Neural-network predictions for possibly hypothetical materials (not simulated directly):

ML-r2SCANh gives TiSi2N4 [#122] an ε(0) of 11. ML-DFT-r2SCAN predicts that the (010) surface of Mo2N [Pmm2] has an E_surf of 2.8 J/m². ML-r2SCAN+U+rVV10 predicts that LiMnInFeF9 [P-421c] has an estimated band gap of 1.7 eV. ML-r2SCAN+rVV10 predicts that Si7H14C14SO2 [#29] has a formation enthalpy of -0.4 eV atom⁻¹.